Values estimated by a neural network for materials that may not exist (not first-principles results).

[ML-r²SCAN] BCN:H glass (30 at.% B, 7 at.% C, 12 at.% N and 51 at.% H, mass density 2.335 g cm⁻³) (remark: a learned potential made the glass): static dielectric constant = 7.34
[ML-r2SCAN with HSE06 band edges] Ni2Ge/AlAs(110) interface (remark: this method failed a lab check): electron barrier = 0.81 eV
[ML-r²SCAN] glassy tungsten-tantalum-zirconium (45 at.% W, 38 at.% Ta and 17 at.% Zr) (remark: a learned potential made the glass; the modulus is about 15% above a fully relaxed glass's): Young's modulus = 143 GPa
[ML-r²SCAN] tantalum-arsenic-tellurium-selenium glass (40 at.% Ta, 19 at.% As, 18 at.% Te and 23 at.% Se) (remark: a learned potential made the glass): static dielectric constant = 18.6